## CaHfRu2 (No. 123)
ML-DFT-r2SCAN results
C_abs/V of a small sphere in water (700–1350 nm): 8.46 μm²/μm³

## In (110)/ThSiO4 (100) stack
ML-r2SCAN+rVV10 with HSE06 band edges results
remark: this method failed a lab check
Schottky barrier to the valence band: 4.49 eV

## Zr3PdCoFeAl3 (No. 174)
ML-DFT-r2SCAN results
maximum Drude plasma frequency: 3.46 eV

## amorphous Zr oxynitride with 30% N
ML-r2SCAN with HSE06's shift results
remark: a learned potential made the glass; this method failed a lab check
optical constant n at 633 nm: 2.461

## Rb2H3GaO4 (No. 72), at 300 K
ML-DFT-r2SCAN results
median group velocity of heat-carrying phonons: 1.90 km s⁻¹

## Na2RaSiO4 (No. 121), Mg_Na, in the growth that favours it most
ML-r2SCAN with HSE06 band edges results
remark: further charges may be stable
formation energy (charge -1, Fermi level at VBM): 7.45 eV

## Ni16Sn15GeO48 (No. 146)
ML-r2SCAN+U results
largest atomic magnetic moment: 1.70 μB

## Mg8Be8SnGe15As32 (No. 1)
ML-DFT-r2SCAN results
absolute value of the hydrostatic piezoelectric modulus dh: 0.33 pC/N

## YPdGeMg (No. 160)
ML-DFT-r2SCAN results
bare intraband plasma frequency ħω_p: 4.36 eV

## Fr2NaTlBr6 (No. 225)
ML-r2SCAN with spin–orbit coupling results
valence-band spin-splitting coefficient α: 0.0000 eV Å

## P4/nmm InBi(001) on Pn-3m SiC2N4(110), fit 3
ML-r2SCAN+rVV10 with HSE06 band edges results
remark: this method failed a lab check
Schottky barrier to the valence band: 2.65 eV

## Sc4TaPd3 (No. 123)
ML-DFT-r2SCAN results
interband ε2 averaged over 800–2500 nm: 39.8

## Ba2Cd2BiPO (No. 107), at 300 K
ML-r2SCAN+rVV10 results
lattice thermal conductivity κL for 100 nm grains: 1.33 W/m·K

## Ba3Au2Al3 (No. 63)
ML-DFT-r2SCAN results
λ_dip (reflectance): 485 nm

## La7Ce11Mn8AgO43 (No. 1)
ML-r2SCAN+U results
lowest Drude plasma frequency: 0.12 eV

## Sr2Ca4P6Pt3 (No. 71)
ML-DFT-r2SCAN results
density of states at the Fermi level: 0.280 per eV per atom

## P-3m1 CaMg2Sb2(0001) on R-3c FeBO3(10-14)
ML-r2SCAN+rVV10 results
interfacial dipole shift: -1.83 eV

## FeAlTiO5 (No. 36)
ML-r2SCAN+U and HSE06 results
thin-film piezo coefficient e31f (max.): 0.311 C/m2

## strontium magnesium tantalate (Sr3MgTa2O9) (No. 164)
ML-DFT-HSE06 results
birefringence Δn: 0.017

## SrNiGa2 (No. 63)
ML-DFT-r2SCAN results
elastic modulus c33: 101 GPa

## TmAl2GaO8 (Cmmm), at 300 K
ML-DFT-r2SCAN results
off-diagonal contribution to lattice thermal conductivity in percent: 4.0

## Nb2Y4Si3O2 (No. 139)
ML-DFT-r2SCAN results
rms electron group velocity at EF: 3.58 ×10⁵ m/s

## Sr3Nb6O6N8 (No. 147)
ML-DFT-r2SCAN results
vibrational Helmholtz free energy at 50 K: 66.3 meV/atom

## MgRuIrGa2 (No. 129)
ML-DFT-r2SCAN results
current spin polarisation P: 19 %